- In0.5Al0.5As/InAs on Al0.5625Ga0.4375Sb(001): ML-HSE06 + SOC (remark: this method failed a lab check) barrier height for electrons going from the first layer to the second layer -0.61 eV
- GaAs0.3125Sb0.6875–Al0.0625Ga0.9375As0.625Sb0.375 heterointerface, pseudomorphic on InP(001): ML-HSE06 + SOC (remark: this method failed a lab check) barrier height for electrons going from the first layer to the second layer -0.15 eV
- In0.125Al0.125Ga0.75N–In0.3125Al0.5625Ga0.125N heterointerface, pseudomorphic on Al0.5Ga0.5N(0001): ML-HSE06 + SOC (remark: this method failed a lab check) barrier height for electrons going from the first layer to the second layer -0.11 eV
- In0.9375Al0.0625As0.5625P0.4375–Zn0.4375Cd0.5625S0.6875Te0.3125 heterointerface, pseudomorphic on GaSb(001): ML-HSE06 + SOC (remark: this method failed a lab check) barrier height for electrons going from the first layer to the second layer 0.36 eV
- In0.1875Al0.125Ga0.6875As0.375P0.625–In0.25Al0.75P heterointerface, pseudomorphic on Ge(110): ML-HSE06 + SOC (remark: this method failed a lab check) barrier height for electrons going from the first layer to the second layer -0.20 eV
- Cd0.0625Mg0.9375Se–aluminum phosphide heterointerface, pseudomorphic on GaAs(001): ML-HSE06 + SOC (remark: this method failed a lab check) barrier height for electrons going from the first layer to the second layer -0.49 eV
- CdS0.0625Se0.3125Te0.625/CdTe on CdTe(110): ML-HSE06 + SOC (remark: this method failed a lab check) barrier height for electrons going from the first layer to the second layer 0.44 eV
- Zn0.375Cd0.625S0.5625Se0.4375–gallium arsenide heterointerface, pseudomorphic on In0.0625Ga0.9375As(001): ML-HSE06 + SOC (remark: this method failed a lab check) barrier height for electrons going from the first layer to the second layer 0.34 eV